Surrogate-model predictions for materials that may not exist (not simulated directly).

Task: estimate the ML-r2SCAN+rVV10 result for osmium oxytetrafluoride in P2_1/c, No. 14.
Answer: modulus of rigidity 11.9 GPa

Q: What does ML-r²SCAN give for TlC3O5 in P2_12_12_1, No. 19?
A: The modulus of rigidity is 9.1 GPa.

Q: What does ML-r2SCAN+rVV10 give for Sr2SbO2Te2 in C2/m?
A: The modulus of rigidity is 23.9 GPa.

Q: What does ML-r²SCAN give for Co3Zn in P4/mmm?
A: The modulus of rigidity is 75 GPa.

Task: estimate the ML-r2SCAN+rVV10 result for K3Sc9In3Sn8 in R-3m, No. 166.
Answer: modulus of rigidity 20.0 GPa

Task: estimate the ML-r²SCAN result for La2AlSi in Amm2, No. 38.
Answer: modulus of rigidity 36.6 GPa

Q: What does ML-r²SCAN give for HfZr3Sn2Ge2O12 in P-1?
A: The modulus of rigidity is 37.6 GPa.

Q: What does ML-GGA-PBEsol give for ThFeCoSi2 in I-4m2, No. 119?
A: The modulus of rigidity is 101 GPa.

Q: What does ML-r²SCAN give for SrNiPdBi2 in P4/nmm, No. 129?
A: The modulus of rigidity is 21.5 GPa.

Task: estimate the ML-r²SCAN result for Sc3Al5Ga7Co in I-42m.
Answer: modulus of rigidity 53 GPa

Q: What does ML-r2SCAN+rVV10 give for silver gallium ditelluride in P3m1, No. 156?
A: The modulus of rigidity is 10.7 GPa.

Q: What does ML-r²SCAN give for SrYAlTiO6 in P-1, No. 2?
A: The modulus of rigidity is 110 GPa.

Task: estimate the ML-r2SCAN+U result for AgMnAuO4 in Imma, No. 74.
Answer: modulus of rigidity 29.2 GPa

Q: What does ML-r²SCAN give for dipotassium monoxide in R-3m, No. 166?
A: The modulus of rigidity is 10.0 GPa.

Q: What does ML-r²SCAN give for rubidium hyperoxide in Immm, No. 71?
A: The modulus of rigidity is 10.4 GPa.

Q: What does ML-r²SCAN give for La2VAl3 in R-3m?
A: The modulus of rigidity is 47.8 GPa.